| Crystal | Theory | Remark | n-type Schottky barrier height [eV] |
|---|---|---|---|
| Ti2N on AlGaN2(000-1) | ML-r2SCAN with HSE06 band edges | this method failed a lab check | 1.65 |
| Si(110) with a Zr<sub>3</sub>In overlayer | ML-r2SCAN with HSE06 band edges | this method failed a lab check | 0.30 |
| AlGaN<sub>2</sub>(10-10) with a TiGe<sub>2</sub> overlayer | ML-r2SCAN with HSE06 band edges | this method failed a lab check | 1.33 |
| 6H-SiC(0001) with a Pt<sub>2</sub>Si overlayer | ML-r2SCAN with HSE06 band edges | this method failed a lab check | 1.54 |
| 4H-SiC(000-1) with an YNi<sub>5</sub> overlayer | ML-r2SCAN with HSE06 band edges | this method failed a lab check | 1.31 |
| 4H-SiC(0001) with a FeCo<sub>2</sub>Ga overlayer | ML-r2SCAN with HSE06 band edges | this method failed a lab check | 1.29 |
| GaAs(100) with a TiZn<sub>2</sub> overlayer | ML-r2SCAN with HSE06 band edges | this method failed a lab check | 0.53 |
| CuAl on AlN(10-10) | ML-r2SCAN with HSE06 band edges | this method failed a lab check | 2.65 |